formula & space group & system & theory & remark & result \\
\hline
Sr3InN3 & C2/c & - & ML-HSE06 & - & predicted band gap 1.49 eV \\
M'-thulium orthotantalate(010) surface & - & from the bulk band edges & ML-HSE06 & 4f levels left out & ionization energy 8.88 eV \\
Sr2CaCd2GeBr12 & P1 & - & ML-r2SCAN+rVV10 and HSE06 & - & electronic permittivity 3.62 \\
monolayer SnO on ZrSiS & - & - & ML-r2SCAN+rVV10 with HSE06 band edges & this method failed a lab check & electron barrier 2.55 eV \\
amorphous SiO2/HfO2 stack with an oxide layer whose cations are 75% beryllium and 25% niobium & - & - & ML-r2SCAN & a learned potential made the glass; this method failed a lab check; the HfO2 is largely crystalline & threshold shift 0.086 V \\
Mo2Te & P-31m & - & ML-r2SCAN & - & predicted band gap 0.00 eV \\
PtTe2–single-layer WSSe (Se side down) interface & - & - & ML-r2SCAN+rVV10 with HSE06 band edges & this method failed a lab check & electron barrier 1.04 eV \\
Ni2CoSe6 & Pbca & - & ML-HSE06 & - & predicted band gap 0.00 eV \\
LiLa4MnO8 & Cmmm & - & ML-r2SCAN & - & electron effective mass 3.2 electron masses \\
Sr8Cu5Si16Au15 & R-3m & - & ML-r2SCAN & - & mean linear thermal expansion at 300 K 14.6 ppm/K \\
CsScZnTe3(010) surface & Cmcm & - & ML-r2SCAN+rVV10 & - & surface energy 0.31 J/m² \\
amorphous P47Te31Se22 & - & - & ML-r2SCAN+rVV10 & a learned potential made the glass & Young's modulus 19.4 GPa \\
Dy3AlO6 & Cmc21 & - & ML-r2SCAN & - & mean lattice thermal conductivity with one isotope of each element at 300 K by the Boltzmann equation in r2SCAN 5.5 W/(m K) \\
a-Ge20Si10As24Te46 (at.%) & - & - & an ML model of a learned potential & - & density 4.92 g/cm³ \\
In0.25Al0.375Ga0.375P/SiGe (Ge content 87.5%) grown on GaAs(110) & - & - & ML-HSE06 + SOC & this method failed a lab check & electron barrier from the first layer into the second -0.20 eV \\
Tb5GeTe5(40-1) surface & C2/m & - & ML-PBEsol & - & work function 3.74 eV \\
film of I4/mcm Ta5Ge3(211) on R-3m RbNdS2(10-14) & - & - & ML-r2SCAN+rVV10 with HSE06 band edges & this method failed a lab check; 4f levels left out & electron barrier 0.46 eV \\
Cr3Ru on top of a-HfO2 & - & - & ML-r2SCAN & a learned potential made the glass; this method failed a lab check & effective work function 4.02 eV \\
Cs2Pt(BrO3)6 & R-3 & - & ML-HSE06 & - & predicted band gap 4.11 eV \\
ZnMn4S5(210) surface & I-4 & - & ML-r2SCAN+U & - & surface energy 0.68 J/m² \\
Li3Mg2NbN4 & Cmcm & - & ML-r2SCAN & - & electronic permittivity by r2SCAN 4.94 \\
Mg3Al4C4S & R-3m & - & ML-r2SCAN & - & shear modulus 95 GPa \\
Tb3Er3MgZr & Pmm2 & - & ML-r2SCAN & - & phonon-limited resistivity at 300 K 116 μΩ cm \\
thorium oxide selenide (ThOSe) & P4/nmm & Y_Th & ML-HSE06 & further charges may be stable & transition level above valence band (0/-1) 0.00 eV \\
a-Si₀.₈La₀.₁₄Ta₀.₀₆O₁.₉₆ & - & - & ML-r2SCAN & a learned potential made the glass & static dielectric constant 6.40 \\
Li2Ag3Au5S10 & R-3 & - & ML-HSEsol & - & electronic permittivity 9.1 \\
tetragonal potassium tetrahydroborate & - & Ba_K & ML-r2SCAN with HSE06 band edges & further charges may be stable & transition level above valence band (+1/0) 6.32 eV \\
Cd2NiMoO6 & Fm-3m & oxygen vacancy migration, ion charge: -2, path: the easiest & ML-r2SCAN+U on a learned potential's paths & - & migration barrier 0.84 eV \\
ordered Hf0.125Zr0.75Ti0.125 & Pmm2 & - & ML-r2SCAN & - & shear modulus 43.8 GPa \\
Y2O3(110)–Pt3Sn(111) interface & - & - & ML-r2SCAN+rVV10 with HSE06 band edges & - & electron barrier 2.93 eV \\
Ca3NiNb2O9 & P-3m1 & - & ML-r2SCAN+U & - & electron effective mass 1.23 electron masses \\
ZnO(0001)–ZrNi2Si2 interface & - & - & ML-r2SCAN with HSE06 band edges & this method failed a lab check & electron barrier -0.96 eV \\